| crystal | symmetry | functional | result |
|---|---|---|---|
| SrCa5S6 | C2/m | ML-r2SCAN and r2SCAN+rVV10 | ε_inf 4.55 |
| Ra2B2O5 | P-1 | ML-hybrid DFT (HSE06) | ε_inf 2.79 |
| Ba3Cr2O6 | R-3c | ML-r2SCAN+U and HSE06 | ε_inf 4.27 |
| KSc2TaO6 | R-3 | ML-DFT (r2SCAN) | ε∞ (r2SCAN) 3.39 |
| RbRaPS4 | Pnma | ML-r2SCAN and r2SCAN+rVV10 | ε_inf 3.93 |
| Ba2HfTiN4 | P4mm | ML-DFT (r2SCAN) | ε_inf 7.10 |
| ordered BeTe0.5Se0.5 | P-4m2 | ML-r2SCAN and r2SCAN+rVV10 | ε_inf 6.29 |
| Cs4MoS5 | P21/m | ML-DFT (r2SCAN) | ε∞ (r2SCAN) 4.50 |
| Gd3Si16As3 | P21/m | ML-hybrid DFT (HSE06) | ε_inf 12.4 |
| NaSn3P3 | Pmc21 | ML-DFT (r2SCAN) | ε∞ (r2SCAN) 9.4 |
| CuAlSnSe4 | I-4 | ML-r2SCANh | ε_inf 7.37 |
| GaBAs2 | I-42d | ML-DFT (r2SCAN) | ε_inf 11.3 |
| Al16Te2As5P11 | Pca21 | ML-r2SCAN and r2SCAN+rVV10 | ε_inf 8.2 |
| SrPbSe2 | Cm | ML-hybrid DFT (HSE06) | ε_inf 8.4 |
| Mg(HF2)2 | Fddd | ML-DFT (r2SCAN) | ε_inf 1.91 |
| BiBeSiBO6 | Pca21 | ML-hybrid DFT (HSE06) | ε_inf 3.66 |
| Ge3AsN3F8 | C2/c | ML-DFT (r2SCAN) | ε∞ (r2SCAN) 2.33 |
| Sr3ScAlWO9 | Pmn21 | ML-hybrid DFT (HSE06) | ε_inf 3.90 |
| Ba7Hf4O15 | I4/mmm | ML-hybrid DFT (HSE06) | ε_inf 3.88 |
| Cd14SiTe16 | I-42m | ML-r2SCAN+rVV10 and HSE06 | ε_inf 7.35 |
| AmSb3O9 | Cmcm | ML-r2SCAN and HSE06 | ε_inf 3.85 |
| Rb3Na3Zn5I10Cl6 | Cc | ML-DFT (r2SCAN) | ε∞ (r2SCAN) 3.06 |
| NbVO5 | Pnma | ML-hybrid DFT (HSE06) | ε_inf 4.31 |
| CsKBaBeCdH8 | P21 | ML-hybrid DFT (HSE06) | ε_inf 3.16 |